Predictions of a model fitted to DFT for possibly hypothetical materials:

Crystal	Space group	System	Theory	Remark	Result
AlInP2(100) [zincblende (110)] on strontium stannate (010), fit 2	-	-	ML-r²SCAN+rVV10 with HSE06 band edges	-	valence offset (film less substrate) 2.39 eV
Be1 Ga2 O7 Sm2	P-42_1m, No. 113	-	ML-DFT (r2SCAN)	-	bulk modulus 148 GPa
BaUO4 (barium monouranate)	Pbcm, No. 57	-	ML-hybrid DFT (HSE06)	-	electronic permittivity 3.98
Hf6 Si8 Ti13	P4/mmm, No. 123	-	ML-DFT (r2SCAN)	-	resistivity at 300 K 94 μΩ cm
Ga2 Pt4 Sc2 Ti3 Y1	Pmn2_1, No. 31	-	ML-DFT (r2SCAN)	-	shear modulus 51 GPa
Ba(110) on LaPO4(010) (monazite structure)	-	-	ML-r²SCAN+rVV10 with HSE06 band edges	-	electron barrier 1.83 eV
amorphous Mg43Hf35Al22 oxide	-	-	ML-r²SCAN with HSE06's shift	a learned potential made the glass; this method failed a lab check	estimated Tauc gap 5.60 eV
Sr2Ca29Sn6P28	R3	-	ML-r²SCAN+rVV10	-	mean lattice thermal conductivity with one isotope of each element at 300 K by the Boltzmann equation in r2SCAN 1.50 W/(m K)
ML WSSe (S side down)/rhodium(111)	-	-	ML-r²SCAN+rVV10 with HSE06 band edges	this method failed a lab check	electron barrier 0.80 eV
Ag3 N6 Ni4 O6 Pb3 Rh2	Pm, No. 6	-	ML-r²SCAN+U	-	bulk modulus 110 GPa
Ge2 O12 Sn3 Ti1	C2, No. 5	-	an ML model of an optimally tuned hybrid with spin-orbit coupling	-	estimated band gap 4.41 eV
Al3 Ca2 Pt1	P6_3/mmc, No. 194	-	ML-DFT (r2SCAN)	-	estimated band gap 0.00 eV
AlAs1−xSbx (x = 0.875)/InxAl1−xAs (x = 0.75) grown on GaSb(001)	-	-	ML-HSE06 + SOC	this method failed a lab check	hole barrier from the first layer into the second 0.18 eV
Mg1 O3 Zn2	Imm2, No. 44	F substitutional on O (F(O)), in the growth that favours it most	ML-r²SCAN with HSE06 band edges	further charges may be stable	formation energy with Fermi level in mid gap -0.31 eV
ordered Sc0.4Ga0.6N	P6_3/mmc, No. 194	-	ML-DFT (r2SCAN)	-	electron effective mass 0.42 m_e
Ir3Sc gate electrode on alumina, with 4.5 interfacial O atoms per nm²	-	-	ML-DFT (r2SCAN)	a learned potential made the glass	unrelaxed work of separation 3.01 J/m²
potassium tantalate/SrHfxTi1−xO3 (x = 0.5) grown on KNb0.75Sb0.25O3(001)	-	-	an ML model of a dielectric-dependent hybrid + SOC	this method failed a lab check	hole barrier from the first layer into the second 0.01 eV
Br6 H2 Ru1	C2/c, No. 15	-	ML-r²SCAN+rVV10	-	hole mass 3.8 m_e
Ag1 Au1 Pd1 Sc1 V1	C2/c, No. 15	-	ML-DFT (r2SCAN)	-	formation energy -0.43 eV/atom
As2 Pd1 Te3 (10-12)	P6_3/mmc, No. 194	-	ML-r²SCAN+rVV10	-	work function 4.69 eV
F7 H4 N1 Sr1 Zr1	Pmna, No. 53	-	ML-DFT (r2SCAN)	-	hole mass 17.5 m_e
Ag3 Au1 O2	Pm, No. 6	-	ML-DFT (r2SCAN)	-	hole mass 1.06 m_e
Hf1 Ti10 Tl2 Zr3	I4/mmm, No. 139	-	ML-DFT (r2SCAN)	-	shear modulus 46.1 GPa
magnesium fluoride (101) covered by ScPd3(111)	-	-	ML-r²SCAN+rVV10 with HSE06 band edges	this method failed a lab check	electron barrier 3.05 eV